Estimates, from a fitted model

# ML-estimated band gap energy [electron-volts]; ML-estimated shear modulus [GPa]; ML-estimated linear thermal expansion coefficient [ppm/K]
AgBaKO3 1.74 22.6 21
TlRbSiSe4 (P21/c) 2.00 8.7 24
HfMgO3 (hafnium magnesium oxide) (R-3) 6.49 94 7.4
Ba3AsP3O12 5.44 27.8 14
PrSbW2O9 3.44 36.8 9
GaO0.72Se0.28 2.70 32.9 8
Ti2Na4Ge3O12 4.03 41.3 11
In0.8Al0.2As0.15P0.85 1.70 34.7 5.1
Ag0.2Li0.8I (silver lithium iodide) 4.62 5.8 34
Cu4B6O13 3.67 91 4.6
Bi2NbSrIO6 2.48 34.5 13
Nd5I2ClO10 3.54 37.7 14
Cs2VCuS4 (cesium vanadium copper sulfide) (Fddd) 1.81 10.0 23
Zn1.03Cd1.97P2 (zinc cadmium phosphide) 0.93 27.2 15
Cu2GeS4 1.01 22.8 12
CaMnI4O12 (P1) 3.23 20.7 21
ZnAg0.95Cu0.05PS4 (Pna21) 2.64 21.0 10
La2CoPO6 2.49 61 11
KEuZnO3 (potassium europium zinc oxide) 3.01 36.9 13
Hg4SrAs2N2O13 3.22 18.1 16
ZnFe1.3Ga0.7O4 (zinc iron gallium oxide) 2.16 71 8
YO4N 4.64 34.8 14
Sr1.94Ca0.06YTaO6 4.70 78 8
Ba2CaMoO5.31S0.69 2.07 41.8 12